Surrogate-model predictions

Formula & Space group & Case & Method & Result \\
\hline
rock-salt MgO & - & +3 state of mobile interstitial Bi & ML-HSE06 & kinetic barrier to long-range diffusion 2.18 eV \\
SiC & F-43m & migration of interstitial Cr, 3C, charge 0 & ML-r2SCAN & energy barrier for diffusion (excluding formation) 3.16 eV \\
TiO2 & I41/amd & Mn_i carrying total charge +4, anatase & surrogate r2SCAN & migration energy 1.26 eV \\
ZrSiO4 & I41/amd & interstitial I diffusion, zircon-type, charge +1 & ML-estimated r2SCAN & activation energy for migration 0.29 eV \\
HfSiO4 & - & As_i in the +5 charge state, zircon-type & ML-predicted r2SCAN & migration barrier 1.52 eV \\
ZnSe & F-43m & vacancy-assisted Fe on Zn sites (with V_Zn) [+1], zinc-blende & surrogate HSE06 & diffusion barrier 1.71 eV \\
bixbyite In2O3 & - & C atom at an interstitial site in the +2 charge state & estimated r2SCAN & migration barrier 1.53 eV \\
GaAs & F-43m & -2 state of substitutional C on the As sublattice diffusing with a As vacancy, zinc-blende & estimated HSE06 & migration barrier 2.6 eV \\
YF3 & Pnma & interstitial Ca atom with charge +2, orthorhombic & ML-r2SCAN & long-range migration barrier 1.78 eV \\
ZrO2 & P42/nmc & Ta interstitial [+5], tetragonal & ML-r2SCAN & rate-limiting migration barrier 2.97 eV \\
SnO & P4/nmm & migration of interstitial Ag, tetragonal, charge +2 & surrogate r2SCAN & migration energy 0.55 eV \\
monoclinic HfO2 & - & Cu atom at an interstitial site carrying total charge 0 & estimated HSE06 & migration barrier 1.94 eV \\
TaC & Fm-3m & vacancy-assisted Ga on C sites (with V_C), rock-salt & ML-predicted r2SCAN & activation energy for migration 4.25 eV \\
SiGe & F-43m & migration of interstitial Nb, ordered zinc-blende, charge -1 & ML-estimated r2SCAN & kinetic barrier to long-range diffusion 1.91 eV \\
BeO & P63mc & Mo_i with charge +2, wurtzite & estimated r2SCAN & kinetic barrier to long-range diffusion 2.09 eV \\
Al2O3 & C2/m & Fe atom at an interstitial site carrying total charge +2, θ-phase & estimated HSE06 & migration energy 0.56 eV \\